ML estimates for materials that may not exist (not first-principles results)

[an ML model of a learned potential] amorphous As26Sb19S19Se36: volumetric mass density = 4.33 g/cc
[an ML model of a learned potential] amorphous Ga13As16S64Te7: volumetric mass density = 3.15 g/cc
[an ML model of a learned potential] non-crystalline V39Te61 (at.%): volumetric mass density = 4.92 g/cc
[an ML model of a learned potential] non-crystalline Ge7Si5As8Te80 (at.%): volumetric mass density = 5.37 g/cc
[an ML model of a learned potential] non-crystalline (SiO2)0.658(Ta2O5)0.195(Y2O3)0.148: volumetric mass density = 4.47 g/cc
[an ML model of a learned potential] non-crystalline Si0.93Zr0.07O1.24N0.507: volumetric mass density = 2.70 g/cc
[an ML model of a learned potential] non-crystalline Si0.7Al0.3O0.925N0.617: volumetric mass density = 2.74 g/cc
[an ML model of a learned potential] amorphous Mg58Si34Al8 oxide: volumetric mass density = 2.75 g/cc
[an ML model of a learned potential] amorphous Si47La28Ta22Al3 oxide: volumetric mass density = 4.75 g/cc
[an ML model of a learned potential] non-crystalline Ge12Si15Sb9Se64 (at.%): volumetric mass density = 3.84 g/cc
[an ML model of a learned potential] non-crystalline Si5As46Te39S10 (at.%): volumetric mass density = 4.78 g/cc
[an ML model of a learned potential] amorphous As33Sb21Si39Se7: volumetric mass density = 4.49 g/cc
[an ML model of a learned potential] amorphous Al14Ge4Te82: volumetric mass density = 5.33 g/cc
[an ML model of a learned potential] glassy 50MgO–41SiO₂–9TiO₂ (mol%): volumetric mass density = 2.75 g/cc
[an ML model of a learned potential] amorphous Si63Sb9S28: volumetric mass density = 3.12 g/cc
[an ML model of a learned potential] amorphous Si80Sr15Cr5 oxide: volumetric mass density = 2.59 g/cc
[an ML model of a learned potential] amorphous Y68Ta19Al13 oxide: volumetric mass density = 5.54 g/cc
[an ML model of a learned potential] non-crystalline Si0.81Mg0.12Y0.07O1.123N0.481: volumetric mass density = 2.80 g/cc
[an ML model of a learned potential] non-crystalline Ga8Si60Se32 (at.%): volumetric mass density = 3.65 g/cc
[an ML model of a learned potential] amorphous Si52Hf44Y4 oxide: volumetric mass density = 4.06 g/cc
[an ML model of a learned potential] non-crystalline Al8Ge26Sb21Se45 (at.%): volumetric mass density = 4.84 g/cc
[an ML model of a learned potential] non-crystalline (TiO2)0.54(SiO2)0.46: volumetric mass density = 3.05 g/cc
[an ML model of a learned potential] amorphous Nb25Te30Se45: volumetric mass density = 4.81 g/cc
[an ML model of a learned potential] non-crystalline Te19S81 (at.%): volumetric mass density = 2.96 g/cc
[an ML model of a learned potential] non-crystalline Ga17Ge7As35Te19Se22 (at.%): volumetric mass density = 4.85 g/cc
[an ML model of a learned potential] non-crystalline GaO0.947N0.368: volumetric mass density = 4.41 g/cc
[an ML model of a learned potential] amorphous Si44Al31Sc18Ti7 oxynitride with 25% N: volumetric mass density = 2.95 g/cc
[an ML model of a learned potential] non-crystalline Ga7Ge30Si8Te26S29 (at.%): volumetric mass density = 4.09 g/cc
[an ML model of a learned potential] amorphous Si95Al5 oxynitride with 24% N: volumetric mass density = 2.48 g/cc
[an ML model of a learned potential] amorphous Si13As15S62Se10: volumetric mass density = 2.40 g/cc
[an ML model of a learned potential] non-crystalline Ge0.7Ti0.3O1.825N0.117: volumetric mass density = 3.59 g/cc
[an ML model of a learned potential] non-crystalline (Al2O3)0.319(TeO2)0.611(Sc2O3)0.069: volumetric mass density = 3.99 g/cc